Estimated by a model fitted to DFT

Formula, Functional, Remark, Work of separation [J/m²]
Im-3m Na(111) on P6/mmm FeSn(0001), ML-predicted r²SCAN+rVV10, -, 1.58
Imm2 SrSi6N8(010) on I4/mmm Dy2O2Te(102), ML-predicted r²SCAN+rVV10, -, 1.3
P21/c As2Se3(010) on Pnma LaLuO3(100), ML-predicted r²SCAN+rVV10, -, 0.53
Pbam Ru5Si3(010) on Pm-3m NiAl(110), ML-predicted r²SCAN+rVV10, -, 3.59
Pm-3m FeCo(110) on R-3 CaSnO3(10-14), ML-predicted r²SCAN+rVV10, this method failed a lab check: work of separation, 1.88
F-43m BP(110) on P21/c LaTaO4(001), ML-predicted r²SCAN+rVV10, -, 0.75
Fm-3m ThGe(100) on P42/mnm Ti2N(210), ML-predicted r²SCAN+rVV10, -, 2.45
P63/mmc V2AlC(0001) on I4/mmm Mn3Ga(001), ML-predicted r²SCAN+rVV10, -, 4.38
Pnma Ni2Si(100) on P63/mmc Ti2GaN(0001), ML-predicted r²SCAN+rVV10, -, 4.88
Pnma Ru2Si(010) on P4/mmm FeNi(001), ML-predicted r²SCAN+rVV10, -, 4.65
P63/mmc Ru(0001) on P63/mmc Pt2Si3(0001), ML-predicted r²SCAN+rVV10, -, 3.74
Cmc21 WP2(010) on I4/mmm MoSi2(101), ML-predicted r²SCAN+rVV10, -, 2.15
Cmcm TaB(010) on Fm-3m ThSe(100), ML-predicted r²SCAN+rVV10, -, 2.56
CuZn(110) on HfO2(110) (polar orthorhombic hafnia structure), ML-predicted r²SCAN+rVV10, this method failed a lab check: a work of adhesion's change between two substrates, 1.34
Pm-3m VIr3(100) on C2/m Pt3Si(10-1), ML-predicted r²SCAN+rVV10, -, 4.75
I4/mmm In(001) on I4/m Nb5Te4(110), ML-predicted r²SCAN+rVV10, -, 0.71
P-3m1 Ag2BaS2(0001) on P-3m1 AgScSe2(10-10), ML-predicted r²SCAN+rVV10, -, 0.56
Ca(111) on CoSi2(111) (fluorite structure), ML-predicted r²SCAN+rVV10, "this method has passed no lab check, and failed one on pairs that react", 2.88
P-3m1 BaMg2P2(0001) on Pm-3m LaAlO3(110), ML-predicted r²SCAN+rVV10, -, 1.09
I4/mmm Gd2BiO2(001) on Pm-3m KZnF3(110), ML-predicted r²SCAN+rVV10, this method failed a lab check: work of separation, 2.07
Pmmn Cu3Al(001) on P-3m1 Co2AlSi2(0001), ML-predicted r²SCAN+rVV10, -, 2.64
P4/mmm FePt(001) on P63mc GaN(11-20), ML-predicted r²SCAN+rVV10, this method failed a lab check: work of separation, 2.87
P63/mmc Mg(10-11) on I-42m Cu2HgSiTe4(001), ML-predicted r²SCAN+rVV10, this method failed a lab check: work of separation, 0.86
Pm-3n Nb3Sn(110) on Fm-3m CaF2(110), ML-predicted r²SCAN+rVV10, this method failed a lab check: work of separation, 1.01
P4/mmm TiAl(110) on Fm-3m CaS(100), ML-predicted r²SCAN+rVV10, this method failed a lab check: work of separation, 1.37
C2/c Cu6Sn5(001) on Pm-3m NbIr3(100), ML-predicted r²SCAN+rVV10, -, 3.92
Pm-3m PrCd(100) on Cmcm VB(111), ML-predicted r²SCAN+rVV10, -, 2.93
Pm-3m Ni3Ge(100) on Im-3m Na(110), ML-predicted r²SCAN+rVV10, -, 1.64
P4/nmm ZrS(001) on Pnma Ni2Si(101), ML-predicted r²SCAN+rVV10, -, 1.42
Im-3m Nb(110) on P41212 SiO2(101), ML-predicted r²SCAN+rVV10, this method failed a lab check: work of separation, 2.72
I4/mmm MoSi2(001) on Pnnm Zr2Se(100), ML-predicted r²SCAN+rVV10, -, 1.92
Fm-3m Yb(100) on Pnma PtSi(100), ML-predicted r²SCAN+rVV10, -, 3.35